Estimates for ideal, clean interfaces

cubic LaPd3(100)/tetragonal Ta2B(211) stack / estimated r2SCAN+rVV10 / ideal work of separation (W_sep): 4.3 J m-2
cubic YMg(100)/cubic ZrIr3(100) stack / estimated r2SCAN+rVV10 / ideal work of separation (W_sep): 4.8 J m-2
Cmcm YGe3(010) on Cmcm ScGe2(021) / estimated r2SCAN+rVV10 / ideal work of separation (W_sep): 2.2 J m-2
hexagonal Hf(10-10)/rhombohedral KErS2(0001) stack / estimated r2SCAN+rVV10 (remark: this method failed a lab check: work of separation) / ideal work of separation (W_sep): 0.3 J m-2